Learned estimates of DFT results for possibly hypothetical materials.

We ran ML-r²SCANh on CaMoO4 (space group P21/c) and found that its ε_inf is 3.08.
We ran ML-r²SCAN on BaMg(CO3)Br2 (space group No. 176) and found that its ε_inf is 3.08.
When Mg2InSiP3S (space group No. 9) is calculated with ML-HSE06, the ε_inf is 6.59.
We ran ML-HSEsol on Hf3Mn2BeN6 (space group No. 1) and found that its ε_inf is 7.82.
When Ni2FeO2(BO3) (space group Pbam) is calculated with ML-r²SCAN+U and HSE06, the ε_inf is 4.45.
When Gd7LuMo12O48 (space group No. 8) is calculated with ML-r²SCAN, the r2SCAN high-frequency relative permittivity is 3.24.
We ran ML-HSEsol on ZnAl2GeN4 (space group No. 121) and found that its ε_inf is 4.64.
When NiNbO4 (space group No. 13) is calculated with ML-HSE06, the ε_inf is 7.34.
We ran ML-r²SCAN and r²SCAN+rVV10 on ordered Mg0.75Zn0.25Te (space group No. 156) and found that its ε_inf is 5.57.
We ran ML-r²SCAN on GaSiP3 (space group No. 62) and found that its ε_inf is 13.8.
We ran ML-HSE06 on LiFO4·3H2O (space group No. 186) and found that its ε_inf is 2.16.
We ran ML-r²SCAN on Ba2PrRuO6 (space group C2/m) and found that its ε_inf is 5.66.
When LuYCu2O4 (space group Cm) is calculated with ML-r²SCAN, the ε_inf is 4.78.
When ScTiO2(PO4) (space group No. 3) is calculated with ML-HSE06, the ε_inf is 3.74.
We ran ML-r²SCAN on LiMg2GaS4 (space group I-42m) and found that its r2SCAN high-frequency relative permittivity is 4.12.
We ran ML-PBE0 on BaSrSc4O8 (space group Pmc21) and found that its ε_inf is 4.02.
We ran ML-r²SCAN on Cu3SiGe2S9O36 (space group No. 6) and found that its ε_inf is 2.97.
When ordered Mg0.5Zn0.5AlAsS (space group No. 1) is calculated with ML-r²SCAN, the r2SCAN high-frequency relative permittivity is 6.21.
When CsTiBr3 (space group No. 12) is calculated with ML-HSE06, the ε_inf is 3.30.
We ran ML-r²SCAN on KCaBaInSe4 (space group Imma) and found that its ε_inf is 5.17.
We ran ML-r²SCAN+U and HSE06 on brownmillerite-type Ca2FeGaO5 and found that its ε_inf is 3.88.
We ran ML-r²SCAN on Li3Ag3SbRuO6 (space group No. 87) and found that its ε_inf is 7.39.
When ScTeI (space group No. 59) is calculated with ML-r²SCAN, the r2SCAN high-frequency relative permittivity is 7.26.
When InGa2AsSe3 (space group No. 25) is calculated with ML-HSE06, the ε_inf is 7.49.